Surrogate-model predictions

Within estimated r2SCAN+rVV10, Nb4N5 (001) with an AuZn (100) overlayer is found to have a work of separation of 2.35 J/m².
Within estimated r2SCAN+rVV10, Re (0001) with a CrB4 (001) overlayer is found to have a work of separation of 5.52 J/m².
Fm-3m RbI(100) on I41/amd SrCu2O2(100) was studied in estimated r2SCAN+rVV10, where its work of separation equals 0.53 J/m².
Within estimated r2SCAN+rVV10, the interface between Y (0001) and Mo-terminated A15-structured Mo3Si (001) (remark: this method has passed no lab check, and failed one on pairs that react) is found to have a work of separation of 3.14 J/m².